Pd<sub>2</sub>LaBaGe<sub>4</sub> [Amm2, no. 38]
functional: ML-r²SCAN
absorption cross section per unit volume of a small sphere in water from 700 to 1350 nm: 7.76 μm²/μm³

Bi<sub>2</sub>In<sub>3</sub>Y<sub>2</sub> [C2/m, no. 12]
functional: ML-r²SCAN
absorption cross section per unit volume of a small sphere in water from 700 to 1350 nm: 4.15 μm²/μm³